ML estimates for known or invented materials (not first-principles results)

compound	space group	theory	estimated band gap E_g [eV]
Sr8Ca8AsP7O4	P4/mmm, tetragonal	ML-HSE06	1.62
TaV4Ir	F-43m, cubic	ML-HSE06	0.00
Ca5B2Se2Te6	P-3m1, trigonal	ML-HSE06	1.76
C14H15BrO	P21	ML-HSE06	4.32
BaZrF6	Fm-3m	ML-HSE06	9.22
NaMgVCl6	P312, trigonal	ML-HSE06	2.83
ZrNiP2	P4/nmm, tetragonal	ML-HSE06	0.00
LiAsTeO6	P-42_1m, tetragonal	ML-HSE06	2.61